Machine-learning estimates for known or invented materials:

With ML-DFT (r2SCAN), we obtain for tetragonal CdAl2Se4 [#82] an ε_∞ (r2SCAN) of 5.5.
Calculations on the (110) face of tetragonal YMo2N3 [#139] with ML-DFT (r2SCAN) yield a workfunction of 3.0 eV.
Calculations on the interface between Os(0001) and ZrN(001) (rock salt structure) with ML-r2SCAN+rVV10 (remark: this method failed a lab check) yield a work of separation of 3.5 J/m².
With ML-r2SCAN+rVV10, we obtain for Ca5Al2Bi [I4/mcm] a bulk modulus B of 33 GPa.
Calculations on glassy SnSiSrOx (Sn:Si:Sr = 56:30:14) with ML-r2SCAN+rVV10 (remark: a learned potential made the glass) yield a volumetric mass density of 5.0 g cm⁻³.
With ML-hybrid DFT (HSE06), we obtain for the (10-10) surface of Fe2(TeO3)3 [P63/m] (from the bulk band edges) an IP of 7.6 eV.
Calculations on MnPt5 [Cmmm] with ML-DFT (r2SCAN) (remark: without LO-TO splitting) yield an ω_max(Γ) of 207 1/cm.
With an ML model of a dielectric-dependent hybrid with spin–orbit coupling, we obtain for a LaYO3/LaGa0.25Sc0.75O3 heterostructure, strained to SrTiO3 (001) (remark: this method failed a lab check) a valence-band offset (LaYO3 minus LaGa0.25Sc0.75O3) of 0.0 eV.